Within ML-r²SCAN, ZnNiIr<sub>2</sub> in I-4m2 is found to have an imaginary dielectric function ε<sub>2</sub> (interband only) at 1.5 eV of 49.2. Within ML-r²SCAN, Mg<sub>2</sub>HfZr<sub>4</sub> in Cmmm is found to have an imaginary dielectric function ε<sub>2</sub> (interband only) at 1.5 eV of 31.9. Within ML-r²SCAN, LaMn<sub>4</sub>Co<sub>5</sub>Ge<sub>4</sub> in P4/mbm is found to have an imaginary dielectric function ε<sub>2</sub> (interband only) at 1.5 eV of 24.4. Within ML-r²SCAN, Zn<sub>3</sub>NiGe<sub>4</sub> in Pm is found to have an imaginary dielectric function ε<sub>2</sub> (interband only) at 1.5 eV of 32.7. Ba<sub>2</sub>La<sub>2</sub>InSn<sub>2</sub>Pd<sub>4</sub> in C2/m was studied in ML-r²SCAN, where its imaginary dielectric function ε<sub>2</sub> (interband only) at 1.5 eV equals 19.1. RaCu<sub>2</sub>BiSb in P4/nmm was studied in ML-r2SCAN+rVV10, where its imaginary dielectric function ε<sub>2</sub> (interband only) at 1.5 eV equals 5.17. Within ML-r²SCAN, Mg2Pd in P-62m is found to have an imaginary dielectric function ε<sub>2</sub> (interband only) at 1.5 eV of 16.0. SrCaAu in P6/mmm was studied in ML-r²SCAN, where its imaginary dielectric function ε<sub>2</sub> (interband only) at 1.5 eV equals 16.4. Zr2Ir2Si in C2/c was studied in ML-r²SCAN, where its imaginary dielectric function ε<sub>2</sub> (interband only) at 1.5 eV equals 27.2. Within ML-r²SCAN, Ca<sub>3</sub>ZnGa<sub>6</sub>Ir<sub>9</sub> in Pnnm is found to have an imaginary dielectric function ε<sub>2</sub> (interband only) at 1.5 eV of 21.6. Within ML-r²SCAN, Sr<sub>2</sub>IrIn<sub>2</sub> in C2/m is found to have an imaginary dielectric function ε<sub>2</sub> (interband only) at 1.5 eV of 17.4. CaZnRh<sub>2</sub> in P4/mmm was studied in ML-r²SCAN, where its imaginary dielectric function ε<sub>2</sub> (interband only) at 1.5 eV equals 17.0. Ag<sub>2</sub>SnSbSe<sub>4</sub> in I4/mmm was studied in ML-r2SCAN+rVV10, where its imaginary dielectric function ε<sub>2</sub> (interband only) at 1.5 eV equals 20.0. Within ML-r²SCAN, Rb5Mg2Ag in Pbam is found to have an imaginary dielectric function ε<sub>2</sub> (interband only) at 1.5 eV of 7.5. LaZr<sub>2</sub>CoGe<sub>6</sub> in I4mm was studied in ML-r²SCAN, where its imaginary dielectric function ε<sub>2</sub> (interband only) at 1.5 eV equals 32.1. Ca<sub>2</sub>Rh<sub>3</sub>Pd<sub>2</sub>Se in Cm was studied in ML-r²SCAN, where its imaginary dielectric function ε<sub>2</sub> (interband only) at 1.5 eV equals 26.3.